At the ML-DFT (r2SCAN) level, a neutral selenium monovacancy in Be2SiSe4 (I-42m, tetragonal) (Se-rich conditions) shows a formation energy of 2.97 eV.

According to ML-r²SCAN+rVV10, bilayer HfCl (remark: this method failed a lab check) has a work of separation of 0.283 J/m².

At the ML-r²SCAN+D3 level, amorphous S17Si10Te73 (remark: a learned potential made the glass) shows a formation energy of -0.01 eV/atom.

At the ML-r²SCAN+rVV10 with HSE06 band edges level, sinoite-type Si2N2O(010) covered by Re(0001) shows an electron barrier of 4.10 eV.

At the ML-r²SCAN+rVV10 with HSE06 band edges level, La-terminated X1 oxyorthosilicate-type La2SiO5(010) covered by Al3Sc(111) shows an electron barrier of 1.82 eV.

At the ML-r²SCAN+rVV10 with HSE06 band edges level, Im-3m Nb(110) on P-3m1 La2O3(0001) (remark: this method failed a lab check) shows an electron barrier of 1.17 eV.

According to ML-DFT (r2SCAN), Li8HBr6Cl (C2/m) has a hole mass of 2.43 m_e.

According to ML-DFT (r2SCAN), a (10-11)-oriented surface of CaHgGe2O6 (P61, hexagonal) (from the bulk band edges) has an ionization energy of 6.97 eV.